Machine-learning estimates, not calculations

Crystal  Theory  Ideal work of separation [J/m2]
KMgF3(100) covered by InSb(110)  ML-r²SCAN+rVV10  0.19